At the ML-r2SCAN+U level, LiMn2P5O16 (Pc) shows a bulk modulus of 51 GPa.